According to ML-r2SCAN+rVV10, Tl4Si2S5Se [P21] has a bulk modulus B of 21.9 GPa.

At the ML model of a dielectric-dependent hybrid with spin–orbit coupling level, K0.5Ag0.5TaO3/Sr0.5Pb0.5Hf0.75Ti0.25O3 on Ba0.5Sr0.5HfO3(001) (remark: this method failed a lab check) shows a valence band step from Sr0.5Pb0.5Hf0.75Ti0.25O3 to K0.5Ag0.5TaO3 of -0.49 eV.

At the ML-r2SCAN+rVV10 with HSE06 band edges level, a hexagonal Mo2GaC(0001)/orthorhombic Ag2BaSnS4(001) Schottky contact (remark: this method failed a lab check) shows an n-type barrier height of 0.92 eV.

At the ML-r²SCAN level, Sr and Sn on each other's sites in Sr3V3Sn2S10 [Pm-3m] (charge: 0) shows a ΔE for site exchange of a nearby atom pair of 0.58 eV.

According to ML-HSE, Si substituting for P (Si_P) in yttrium pentaphosphide (YP5) [P21/m] (remark: further charges may be stable) has an acceptor ionization energy (0/1−) of 0.22 eV.

At the ML-r2SCAN+rVV10 on a learned potential's paths level, Be diffusion via vacancies in B3 beryllium telluride (path: the easiest) shows a migration barrier Em of 1.65 eV.

According to ML-r2SCAN+rVV10, AgAlGeSe4 [I-4] has a shear elastic modulus of 18.1 GPa.

At the ML-r²SCAN level, SrNi2AsN [Cmcm] shows an estimated band gap of 0.00 eV.

At the ML-r2SCAN+U and HSE06 level, Cu3GeO4 [C2/m] shows an ε_inf of 5.01.

At the ML-DD-RSH-CAM level, O vacancy in CaTeO4 [Pnma] (remark: further charges may be stable) shows an E(1+/0) - E_VBM of 2.90 eV.

At the ML-r2SCAN+rVV10 level, cubic LiF(100)/rhombohedral Ba3V2O8(01-12) (remark: this method failed a lab check) shows a W_sep of 0.52 J m⁻².

At the ML-r²SCAN level, the crystalline HfW/a-HfSiO4 interface, interfacial oxygen 7 nm⁻² (remark: a learned potential made the glass; this method failed a lab check) shows an EWF of 4.11 eV.

According to ML-r²SCAN, YLuO3 [R-3] has a shear elastic modulus of 70 GPa.

According to ML-r2SCAN+rVV10, Np5Te4 [I4/m] has a formation energy per atom of -1.05 eV atom⁻¹.

According to ML-GW (G₀W₀@r2SCAN), Fr12Ca9Tb6NiBr40 [P-1] (remark: 4f levels left out) has an estimated band gap of 2.44 eV.

According to ML-r2SCAN+rVV10, rhombohedral KPrO2(0001)/cubic C(111) (remark: this method failed a lab check) has a W_sep of 0.59 J m⁻².

At the ML-r2SCAN+rVV10 level, LuCuSe2 [P3m1] (at T = 300 K) shows a lattice thermal conductivity without isotope scattering of 3.3 W/(m K).

At the ML-r2SCAN+rVV10 level, amorphous Hf72Si19Al9 oxide (remark: a learned potential made the glass) shows a mass density ρm of 7.63 g/cm3.

At the ML-r²SCAN level, K6NbO6 [R-3] shows an estimated band gap of 0.00 eV.

According to ML-r2SCAN+rVV10, bilayer GeSb2S4 (remark: this method failed a lab check) has a work of separation W_sep of 0.304 J m⁻².

At the ML-r²SCAN level, CaHf2Zr3 [P4/mmm] shows a formation energy per atom of 0.10 eV atom⁻¹.

According to ML-r2SCAN+rVV10, amorphous La2O3-HfO2 (molar ratio 48.1:51.9) (remark: a learned potential made the glass) has an elastic modulus (E) of 95 GPa.

According to ML-r²SCAN, a (11-1) slab of Y8P4Se3 [C2/m] has a surface energy of 0.80 J m⁻².

According to ML-r2SCAN with HSE06 band edges, a La2Sb/diamond(111) Schottky contact (remark: this method failed a lab check) has an n-type barrier height of 3.90 eV.

According to ML-r²SCAN, Y3Ni2Ga4 [C2/m] has a formation energy per atom of -0.69 eV atom⁻¹.

At the ML-r2SCAN+rVV10 level, the CrSe2 bilayer (remark: this method failed a lab check) shows a work of separation W_sep of 0.441 J m⁻².

According to ML-r2SCAN+rVV10, amorphous Ba55La45 oxide (remark: a learned potential made the glass) has a formation energy E_f of -3.20 eV atom⁻¹.

According to ML-r2SCAN with hybrid band edges, the Si–a-Nb0.9Hf0.1O2.45 interface (remark: a learned potential made the glass; this method failed a lab check) has a conduction band offset (Nb0.9Hf0.1O2.45 minus Si) of 0.21 eV.

According to an ML model of a dielectric-dependent hybrid with spin–orbit coupling, AgNbO3/KTaO3 on KTa0.5Sb0.5O3(001) (remark: this method failed a lab check) has a conduction band step from AgNbO3 to KTaO3 of 0.64 eV.

At the ML-RPBE level, a (001) slab of Fe4Ni5BW2 [Pm] shows a C adsorption energy (RPBE) of 1.68 eV.

At the ML-r²SCAN level, a (10-11) slab of brucite-type zinc hydroxide shows an IP of 5.62 eV.

At the ML-r²SCAN level, a BeCu/6H-SiC(0001) Schottky contact shows an interfacial energy of 2.00 J m⁻².